{"formula": "CuLaS₂", "sg": "#14", "case": "promethium dopant on a copper site (Pm_Cu)", "xc": "ML-r2SCAN with HSE06 band edges", "remark": "further charges may be stable; 4f levels left out", "transition level above valence band (+1/0) [eV]": 2.0}
{"formula": "Ag₄InLu", "sg": "#47", "xc": "ML-r2SCAN", "plasma frequency [eV]": 5.3}
{"formula": "Cr₈MoV₂", "sg": "#164", "case": "(20-21) surface plane", "xc": "ML-PBEsol", "work function [eV]": 4.2}
{"formula": "crystalline W₃PtN₄ deposited on hafnium oxide, interfacial oxygen 7 nm⁻²", "xc": "ML-r2SCAN", "remark": "a learned potential made the glass; this method failed a lab check", "effective work function [eV]": 5.4}
{"formula": "rubidium iodate", "sg": "#161", "xc": "ML-r2SCAN", "remark": "without LO-TO splitting", "highest zone-center phonon frequency [cm-1]": 792}
{"formula": "Al₄Cu₆LiO₁₆Zn", "sg": "#160", "case": "neutral missing oxygen atom (v_O), O-rich", "xc": "ML-r2SCAN", "formation energy [eV]": 1.0}
{"formula": "NbAu₂(10-10)/beryllium oxide (11-20) stack", "xc": "ML-r2SCAN+rVV10 with HSE06 band edges", "remark": "this method failed a lab check", "electron barrier [eV]": 4.6}
{"formula": "AsAuBa₂", "sg": "#146", "case": "bismuth dopant on an arsenic site (Bi_As)", "xc": "ML-HSE06", "remark": "further charges may be stable", "transition level above valence band (0/-1) [eV]": 1.3}